Estimated by a model fitted to DFT

According to ML-r2SCAN+rVV10, the W (100) (Pm$\bar{3}$n)/MgAu (100) (Pm$\bar{3}$m) interface has an ideal work of separation of 3.44 J/m2.
At the ML-r2SCAN+rVV10 level, a film of Pd (001) on Sc-terminated ScB$_{2}$ (11$\bar{2}$1) (aluminium diboride type) (remark: this method has passed no lab check, and failed one on pairs that react) shows an ideal work of separation of 3.87 J/m2.